# Neural-network predictions for possibly hypothetical materials (not first-principles results)

Crystal & Functional & Electron barrier [eV] \\
\hline
Ga(010)/Al-terminated LiAlO$_2$(101) (γ-LiAlO2 structure) & ML-r²SCAN+rVV10 with HSE06 band edges & 2.86 \\
Ir(001)/LaGaO$_3$(120) (orthorhombic perovskite structure) & ML-r²SCAN+rVV10 with HSE06 band edges & 2.82 \\
Cu(001)/In$_2$O$_3$(0001) (corundum structure) & ML-r²SCAN+rVV10 with HSE06 band edges & -0.30 \\
Li(110)/YTaO$_4$($\bar{1}$11) (M′-fergusonite structure) & ML-r²SCAN+rVV10 with HSE06 band edges & 0.80 \\
Cu(111) on AlF3(01−12) (rhombohedral trifluoride structure) & ML-r²SCAN+rVV10 with HSE06 band edges & 2.03 \\
Pt(111)/LaAlO$_3$(10$\bar{1}$4) (rhombohedral perovskite structure) & ML-r²SCAN+rVV10 with HSE06 band edges & 2.38 \\
Cu(111)/TiO$_2$(001) (brookite structure) & ML-r²SCAN+rVV10 with HSE06 band edges & 0.55 \\
Ca(111)/YF$_3$(010) (β-YF3 structure) & ML-r²SCAN+rVV10 with HSE06 band edges & 2.27 \\